Estimates for ideal, clean interfaces

surrogate r2SCAN+rVV10 run on tetragonal Nb3B2(100) deposited on wurtzite-stannite Cu2ZnSiS4(110) (remark: this method failed a lab check: work of separation) finished: ideal work of separation = 2.54 J m⁻²
surrogate r2SCAN+rVV10 run on hexagonal Ta2GaC(0001) deposited on D019 Ti3Al(10-10) finished: ideal work of separation = 4.68 J m⁻²
surrogate r2SCAN+rVV10 run on Pm-3m MgPd(100) on Pnma FeB(110) finished: ideal work of separation = 2.99 J m⁻²
surrogate r2SCAN+rVV10 run on bct In(110) deposited on cubic Laves phase YRh2(100) finished: ideal work of separation = 2.72 J m⁻²
surrogate r2SCAN+rVV10 run on zircon-type TaBO4(110) deposited on ε-ZnO2H2(001) finished: ideal work of separation = 1.2 J m⁻²
surrogate r2SCAN+rVV10 run on Pm-3m YbIn(110) on Fm-3m NaI(110) (remark: this method failed a lab check: work of separation) finished: ideal work of separation = 0.61 J m⁻²
surrogate r2SCAN+rVV10 run on anti-ThCr2Si2-type Gd2BiO2(103) deposited on tetragonal AlGaAs2(100) [zincblende (110)] (remark: this method failed a lab check: work of separation) finished: ideal work of separation = 0.96 J m⁻²
surrogate r2SCAN+rVV10 run on tetragonal SrNb4O6(001) deposited on tetragonal ZrH2(101) finished: ideal work of separation = 1.22 J m⁻²
surrogate r2SCAN+rVV10 run on α-Li2O(111) deposited on hexagonal CdSe(10-10) finished: ideal work of separation = 0.43 J m⁻²
surrogate r2SCAN+rVV10 run on L12 Ni3Si(100) deposited on oP10-CrB4(100) finished: ideal work of separation = 5.62 J m⁻²
surrogate r2SCAN+rVV10 run on orthorhombic Zn2SnO4(010) [spinel (110)] deposited on cuprite Cu2O(110) finished: ideal work of separation = 1.56 J m⁻²
surrogate r2SCAN+rVV10 run on hexagonal TiB2(0001) deposited on trigonal SrZn2P2(0001) (remark: this method failed a lab check: work of separation) finished: ideal work of separation = 2.96 J m⁻²
surrogate r2SCAN+rVV10 run on cubic Nb3Al2C(100) deposited on tetragonal Pd4Se(001) finished: ideal work of separation = 4.7 J m⁻²
surrogate r2SCAN+rVV10 run on Pm-3n Cr3Si(100) on Cmcm ScSi(111) finished: ideal work of separation = 3.37 J m⁻²
surrogate r2SCAN+rVV10 run on PbFCl-type NdSF(001) deposited on sulvanite-type Cu3VSe4(100) finished: ideal work of separation = 0.84 J m⁻²
surrogate r2SCAN+rVV10 run on cubic Nb3Ge(100) deposited on rhombohedral NaN3(01-12) (remark: this method failed a lab check: work of separation) finished: ideal work of separation = 0.98 J m⁻²